## Cs₉Sr₂CaBi₃Pt₃ [P222]
ML-r²SCAN results
electron band mass: 0.4 mₑ

## Rb₄Ti₂VI₁₁ [Fmm2]
ML-r2SCAN+U+rVV10 results
electron band mass: 5 mₑ

## ordered WSe₀.₅S₁.₅ [P-6m2]
ML-r2SCAN+rVV10 results
electron band mass: 0.5 mₑ

## TlCrZr₂Se₇ [C2]
ML-r2SCAN+rVV10 results
electron band mass: 1.0 mₑ

## CsWO3F [P-6]
ML-r²SCAN results
electron band mass: 2.3 mₑ

## Na₃LaNd₂Be₃Te₉ [Cmcm]
ML-r2SCAN+rVV10 results
electron band mass: 0.6 mₑ

## LiF₃ [R-3c]
ML-r²SCAN results
electron band mass: 3 mₑ

## KAgCeF₆ [P-3]
ML-r²SCAN results
electron band mass: 40 mₑ